A fitted model's guesses for possibly hypothetical materials (not calculations)

ML-r2SCAN with HSE06 band edges run on Ti₂Ga₃/diamond(001) Schottky contact (remark: this method failed a lab check) finished: electron barrier height = 3.82 eV
ML-r2SCAN with HSE06 band edges run on NiSi2 on AlGaSb2(110) (remark: this method failed a lab check) finished: electron barrier height = 0.44 eV
ML-r2SCAN with HSE06 band edges run on Ag₃Sn/ZnO(101̄0) Schottky contact (remark: this method failed a lab check) finished: electron barrier height = 0.05 eV
ML-r2SCAN with HSE06 band edges run on Pd₃P/Ge(001) Schottky contact (remark: this method failed a lab check) finished: electron barrier height = 0.61 eV